Machine-learning estimates, not calculations

With ML-estimated r²SCAN+rVV10, we obtain for Fd-3m YPt2(111) on I4/mmm WSi2(001) an interfacial work of separation of 3.8 J m⁻². With ML-estimated r²SCAN+rVV10, we obtain for Pm-3m LaSn3(111) on F-43m BAs(111)A (remark: this method failed a lab check: work of separation) an interfacial work of separation of 2.02 J m⁻². Calculations on P6/mmm LaZn5(10-10) on F-43m CdTe(110) with ML-estimated r²SCAN+rVV10 (remark: this method failed a lab check: work of separation) yield an interfacial work of separation of 1.26 J m⁻². Calculations on Fm-3m NbN(100) on R-3m RbLaS2(10-14) with ML-estimated r²SCAN+rVV10 (remark: this method failed a lab check: work of separation) yield an interfacial work of separation of 0.83 J m⁻². Calculations on Pm-3m NiAl(110) on Pm-3m ScPt3(110) with ML-estimated r²SCAN+rVV10 yield an interfacial work of separation of 4.47 J m⁻². Calculations on Pm-3m HoRh(110) on Pm-3m LiTl(111) with ML-estimated r²SCAN+rVV10 yield an interfacial work of separation of 1.78 J m⁻². With ML-estimated r²SCAN+rVV10, we obtain for Pm-3m Pd3Sn(111) on Fd-3m CoAl2O4(111) (remark: this method failed a lab check: work of separation) an interfacial work of separation of 1.33 J m⁻². With ML-estimated r²SCAN+rVV10, we obtain for Pm-3m YPd3(100) on Pm-3m TbMg(100) an interfacial work of separation of 3.57 J m⁻². Calculations on P4/nmm Bi2OS2(001) on R-3m Ba3P2O8(0001) with ML-estimated r²SCAN+rVV10 yield an interfacial work of separation of 0.36 J m⁻². Calculations on Pm-3m CuAu3(111) on P-3m1 SnSe2(0001) with ML-estimated r²SCAN+rVV10 (remark: this method failed a lab check: work of separation) yield an interfacial work of separation of 0.86 J m⁻². With ML-estimated r²SCAN+rVV10, we obtain for Immm Ti3B4(001) on P-3m1 TiS2(0001) (remark: this method failed a lab check: work of separation) an interfacial work of separation of 2.5 J m⁻². Calculations on Fm-3m Ir(110) on Fm-3m Rh(111) with ML-estimated r²SCAN+rVV10 yield an interfacial work of separation of 4.98 J m⁻². With ML-estimated r²SCAN+rVV10, we obtain for CuPd(110) on Si3N4(0001) (α-silicon nitride structure) (remark: this method failed its lab check) an interfacial work of separation of 1.71 J m⁻². Calculations on Pm-3m YZn(100) on I-42d SiO2(110) with ML-estimated r²SCAN+rVV10 (remark: this method failed a lab check: work of separation) yield an interfacial work of separation of 3.13 J m⁻². With ML-estimated r²SCAN+rVV10, we obtain for Pmmn TaNi3(001) on P4/nmm Ba2OTe(001) (remark: this method failed a lab check: work of separation) an interfacial work of separation of 1.16 J m⁻². With ML-estimated r²SCAN+rVV10, we obtain for Fm-3m Au(110) on R32 Ga7Te10(01-12) (remark: this method failed a lab check: work of separation) an interfacial work of separation of 1.25 J m⁻². Calculations on R-3m PdCoO2(0001) on Pm-3m ThTe(110) with ML-estimated r²SCAN+rVV10 yield an interfacial work of separation of 4.89 J m⁻². With ML-estimated r²SCAN+rVV10, we obtain for Pnma MoO3(100) on R-3m NaLuS2(10-14) an interfacial work of separation of 0.69 J m⁻². Calculations on Fm-3m VN(100) on P4_2/mnm TaO2(110) with ML-estimated r²SCAN+rVV10 yield an interfacial work of separation of 1.3 J m⁻². Calculations on Pm-3m Sr3BiN(100) on Fm-3m PrN(100) with ML-estimated r²SCAN+rVV10 yield an interfacial work of separation of 0.92 J m⁻². With ML-estimated r²SCAN+rVV10, we obtain for Fd-3m LiGa(111) on I-42m Cu2ZnGeS4(001) (remark: this method failed a lab check: work of separation) an interfacial work of separation of 1.16 J m⁻². With ML-estimated r²SCAN+rVV10, we obtain for Pnma Ni2Ge(100) on P6_422 TaSi2(10-11) an interfacial work of separation of 3.05 J m⁻². With ML-estimated r²SCAN+rVV10, we obtain for Pm-3m YbPd(111) on Pm-3m YZn(111) an interfacial work of separation of 3.54 J m⁻². Calculations on Pm-3m Pd3Sn(111) on C2/c SnNb2O6(100) with ML-estimated r²SCAN+rVV10 (remark: this method failed a lab check: work of separation) yield an interfacial work of separation of 1.06 J m⁻². Calculations on I4/mmm Pa(110) on F-43m GaAs(100) with ML-estimated r²SCAN+rVV10 (remark: this method failed a lab check: work of separation) yield an interfacial work of separation of 3.13 J m⁻². Calculations on R-3m Sr3V2O8(0001) on P4_2/mnm SnO2(101) with ML-estimated r²SCAN+rVV10 yield an interfacial work of separation of 1.15 J m⁻². With ML-estimated r²SCAN+rVV10, we obtain for P6/mmm AlB2(10-12) on Fm-3m CrN(100) (remark: this method failed a lab check: work of separation) an interfacial work of separation of 2.33 J m⁻². Calculations on Fm-3m Al(100) on Fddd TiSi2(010) with ML-estimated r²SCAN+rVV10 yield an interfacial work of separation of 2.45 J m⁻². Calculations on La(001) on VC(110) (rock salt structure) with ML-estimated r²SCAN+rVV10 (remark: this method has passed no lab check, and failed one on pairs that react) yield an interfacial work of separation of 3.63 J m⁻². Calculations on P4/nmm CuMnAs(100) on I4/mmm Pt2Si(112) with ML-estimated r²SCAN+rVV10 yield an interfacial work of separation of 2.54 J m⁻². With ML-estimated r²SCAN+rVV10, we obtain for P63/mmc Cd(0001) on I4/m Zr5Te4(110) an interfacial work of separation of 0.9 J m⁻². With ML-estimated r²SCAN+rVV10, we obtain for R-3m KDyS2(10-14) on F-43m NbFeSb(110) an interfacial work of separation of 1.15 J m⁻².